Learned estimates of DFT results (not first-principles results).

ML-DFT-r2SCAN run on cubic Al [No. 225], isolated Ag solute atom finished: heat of solution from its element = 0.21 eV
ML-r2SCAN+rVV10 with HSE06 band edges run on AgCl(100) (Fm3̄m)/Cs₂S(100) (Pnma) heterojunction finished: valence offset (film less substrate) = -1.28 eV
ML-DFT-r2SCAN run on orthorhombic Hf₂₅Ti₅Cr₁₂Fe₁₈ [No. 71] finished: plasma frequency = 2.05 eV
ML-DFT-HSE06 run on orthorhombic Sc₂NiIrBiSb [No. 24] finished: formation energy = -0.88 eV per atom
an ML model of a learned potential run on amorphous Ge39Si7Ga6Te48 finished: density = 5.10 g/cm³
ML-DFT-r2SCAN run on tetragonal MgV₂Si₂ [No. 139] finished: plasma frequency = 3.15 eV
ML-PBE0 run on monoclinic HfO₂ [No. 14], substitutional Si impurity at the Hf site (Si_Hf) (remark: further charges may be stable) finished: transition level above valence band (0/-1) = 4.94 eV
ML-DFT-r2SCAN run on amorphous SiO2/HfO2 with an oxide layer of 75% Y and 25% Th (remark: a learned potential made the glass; this method failed a lab check; the HfO2 is largely crystalline) finished: threshold shift = -0.380 V